Surrogate-model predictions

We ran surrogate HSE06 on a single K interstitial immediately neighbouring substitutional In on the Hf site in HfZrO4 (Pc) (an ordered alloy) and found that its energy released by the reaction In_Hf(-1) + K_i(-1) → In_Hf–K_i(-2) is 0.36 eV.
When a Nb atom occupying a W site paired with a Ti atom occupying a W site in tungstenite (WS2) (P63/mmc) is calculated with surrogate HSE06, the fixed-charge binding energy (q = -2) is -0.58 eV.
We ran ML-HSE06 on a nearest-neighbor pair of a Sc atom occupying a Hf site and Be substituting for Hf in monoclinic HfO2 (remark: shallow levels aren't counted) and found that its transition level above valence band (-1/-3) is 1.81 eV.
We ran ML-predicted HSE06 on C on Si's site next to interstitial Co in diamond cubic Si (Fd-3m) (remark: shallow levels aren't counted) and found that its +1/0 thermodynamic level (from VBM) is 0.9 eV.
We ran estimated HSE06 on sulfur replacing a carbon atom paired with sulfur substituting for carbon in 3C-SiC and found that its binding energy of the +4 complex is -1.85 eV.
We ran surrogate HSE06 on the Nb_Hf substitutional defect next to the Si_Hf substitutional defect in hafnon, HfSiO4 (remark: shallow levels aren't counted) and found that its energy of the +1/0 transition below the conduction band bottom is 3.46 eV.
We ran surrogate HSE06 on Ga in place of one Al atom paired with a Fe atom at an interstitial site in wurtzite AlN (P63mc) and found that its binding energy of the +3 complex is 0.03 eV.
When a nearest-neighbor pair of Si at a S site and a Se atom occupying a S site in 2H-MoS2 is calculated with ML-HSE06, the binding energy (positive if they attract) (Fermi level at mid-gap) is 0.07 eV.
When the Cl-on-O substitution and Cl substituting for O on neighbouring sites in anatase TiO2 (I41/amd) is calculated with ML-HSE06, the pair binding energy (Cl_O(+1) + Cl_O(+3) → Cl_O–Cl_O(+4)) is 0.1 eV.
We ran ML-predicted r2SCAN on interstitial S diffusion in GaSb (F-43m) (zinc-blende, charge +2) and found that its rate-limiting migration barrier is 0.96 eV.
We ran estimated HSE06 on a nearest-neighbor pair of a Cu_i interstitial and S in place of one O atom in cubic In2O3 (remark: shallow levels aren't counted) and found that its transition level above valence band (+7/+6) is 0.12 eV.
We ran ML-estimated HSE06 on the Ge_Zn-V_Zn complex in zincite (ZnO) and found that its binding energy (positive if they attract) (Ge_Zn(+2) + v_Zn(-1) → Ge_Zn–v_Zn(+1)) is 1.55 eV.
When the nearest-neighbour pair of substitutional Y on the Ga site and interstitial Li in zinc-blende GaAs (F-43m) is calculated with ML-predicted HSE06, the binding energy (positive if they attract) (Fermi level at the conduction band's bottom) is 0.1 eV.
We ran surrogate r2SCAN on strontium migration by the vacancy mechanism in Co (P63/mmc) (hcp, on Co's site, paired with a vacancy of Co) and found that its migration barrier is 1.55 eV.
We ran ML-HSE06 on a complex of substitutional Fe on the Zn sublattice and substitutional La on the Zn sublattice in zinc-blende ZnS (F-43m) and found that its complex binding energy with E_F at mid-gap is 0.19 eV.
When the Ge_Al-C_i pair in α-Al2O3 is calculated with estimated HSE06, the pair binding energy for a Fermi level at the conduction band's bottom is 0.01 eV.
We ran surrogate HSE06 on the As_N-Ti_Ga complex in wurtzite GaN and found that its association energy for As_N(0) + Ti_Ga(0) → As_N–Ti_Ga(0) is 0.29 eV.
When an extra, interstitial F atom beside F in place of one O atom in cuprite Cu2O is calculated with ML-predicted HSE06 (remark: shallow levels aren't counted), the transition level above valence band (0/-2) is 1.79 eV.
When a single Sn atom replacing Si paired with substitutional Hf on the Si site at nearest-neighbour distance in β-Si3N4 is calculated with estimated HSE06 (remark: shallow levels aren't counted), the distance of the 0/-2 level below the conduction band is 1.79 eV.
When In(Ir) diffusing via V(Ir) in Ir (Fm-3m) (fcc) is calculated with ML-predicted r2SCAN, the migration enthalpy is 2.69 eV.
When a single Ga atom replacing Sn with a single P atom replacing O as its nearest neighbour in rutile SnO2 is calculated with ML-estimated HSE06 (remark: shallow levels aren't counted), the (+5/+4) level measured from the valence band maximum is 0.31 eV.
When the In_Zn-Mg_Zn pair in zinc-blende ZnSe (F-43m) is calculated with estimated HSE06, the binding energy for E_F pinned at the conduction band's bottom is 0.05 eV.
When Pd in interstitial configuration in the +4 charge state in β-Ga2O3 is calculated with ML-r2SCAN, the hopping barrier for long-range diffusion is 1.12 eV.
We ran ML-estimated HSE06 on Te on O's site next to Y on Mg's site in MgO (Fm-3m) and found that its binding energy of the pair in charge state +3 is -0.63 eV.
We ran ML-predicted HSE06 on a Cl interstitial beside a B atom occupying a Be site in alpha-BeO and found that its fixed-charge binding energy for B_Be(-4) + Cl_i(-1) → B_Be–Cl_i(-5) is 0.38 eV.
When S_int(+1) in orthorhombic Si2N2O is calculated with estimated HSE06, the activation energy for migration is 0.79 eV.
When I on the O site next to an O interstitial in α-quartz SiO2 is calculated with surrogate HSE06, the binding energy (positive if they attract) (Fermi level at the valence band's top) is 1.34 eV.
When the Be_In-Li_Ga complex in InGaZnO4 (P2/m) (an ordered alloy) is calculated with ML-HSE06 (remark: shallow levels aren't counted), the +1/0 charge-state transition energy above the VBM is 0.52 eV.
We ran surrogate HSE06 on an extra, interstitial sodium atom beside sulfur in place of one oxygen atom in cubic Y2O3 (Ia-3) and found that its charge-conserving binding energy for S_O(+2) + Na_i(+1) → S_O–Na_i(+3) is -0.31 eV.
We ran estimated HSE06 on hydrogen at a carbon site paired with tin at a carbon site in cubic diamond (C) (remark: shallow levels aren't counted) and found that its ε(+1/0) − E_V is 0.23 eV.
When S on Se's site next to interstitial K in 2H-WSe2 (P63/mmc) is calculated with ML-estimated HSE06, the binding energy (positive if they attract) (Fermi level at the valence band's top) is 0.01 eV.
We ran ML-estimated HSE06 on Nb on Zr's site next to interstitial Cr in monoclinic ZrO2 and found that its binding energy when E_F lies at the conduction band's bottom is 0.27 eV.